Sn4Pt3Sr2Ge (P-4m2) / ML-r2SCAN meta-GGA / cohesive energy with spin-orbit coupling: 4.2 eV/atom
Ba2Y2Bi2S (I4/mmm) / ML-r2SCAN+rVV10 / cohesive energy with spin-orbit coupling: 4.3 eV/atom
CoH2Br4 (P-1) / ML-r2SCAN+rVV10 / cohesive energy with spin-orbit coupling: 2.5 eV/atom
AlIn2Zn8 (Immm) / ML-r2SCAN meta-GGA / cohesive energy with spin-orbit coupling: 1.8 eV/atom
Bi4In3Cd4 (Immm) / ML-r2SCAN+rVV10 / cohesive energy with spin-orbit coupling: 1.9 eV/atom
AuRh4La2B3 (P-4m2) / ML-r2SCAN meta-GGA / cohesive energy with spin-orbit coupling: 5.8 eV/atom
IrCoCaGe2 (I-4m2) / ML-r2SCAN meta-GGA / cohesive energy with spin-orbit coupling: 4.7 eV/atom
Fr2TeI4Cl2 (I4/mmm) / ML-r2SCAN+rVV10 / cohesive energy with spin-orbit coupling: 2.4 eV/atom
NbHfHg2 (P2_1/m) / ML-r2SCAN+rVV10 / cohesive energy with spin-orbit coupling: 3.6 eV/atom
Ir12CoZn4 (I4/m) / ML-r2SCAN meta-GGA / cohesive energy with spin-orbit coupling: 5.2 eV/atom
AuMn (P4/mmm) / ML-r2SCAN meta-GGA / cohesive energy with spin-orbit coupling: 3.7 eV/atom
Ru5Ta6Ti (Cmmm) / ML-r2SCAN meta-GGA / cohesive energy with spin-orbit coupling: 7.1 eV/atom
Ta4CrIr (Cmmm) / ML-r2SCAN meta-GGA / cohesive energy with spin-orbit coupling: 7.0 eV/atom
Ag2CuCr3Ta3La6Te2 (C2/m) / ML-r2SCAN meta-GGA / cohesive energy with spin-orbit coupling: 4.5 eV/atom
Ba3OTe2 (C2/c) / ML-r2SCAN+rVV10 / cohesive energy with spin-orbit coupling: 4.6 eV/atom
Sc3Bi3TeRh2O15 (Cmcm) / ML-r2SCAN meta-GGA / cohesive energy with spin-orbit coupling: 4.9 eV/atom
CrTi6N4 (Cmcm) / ML-r2SCAN meta-GGA / cohesive energy with spin-orbit coupling: 6.1 eV/atom
Mn3TeS4 (Pmn2_1) / ML-r2SCAN+rVV10 / cohesive energy with spin-orbit coupling: 3.8 eV/atom
RhHf3S6 (P6322) / ML-r2SCAN meta-GGA / cohesive energy with spin-orbit coupling: 5.6 eV/atom
Au2Pd3In7Ba6 (P4/nmm) / ML-r2SCAN meta-GGA / cohesive energy with spin-orbit coupling: 3.3 eV/atom
SnNi2Ta2Si (Pm) / ML-r2SCAN meta-GGA / cohesive energy with spin-orbit coupling: 5.7 eV/atom
LuRb3P2 (Ibam) / ML-r2SCAN+rVV10 / cohesive energy with spin-orbit coupling: 3.1 eV/atom
SnZr4Hf2Mg (R-3m) / ML-r2SCAN meta-GGA / cohesive energy with spin-orbit coupling: 5.0 eV/atom
C8H9BrO2 (Cmc2_1) / ML-r2SCAN+rVV10 / cohesive energy with spin-orbit coupling: 4.7 eV/atom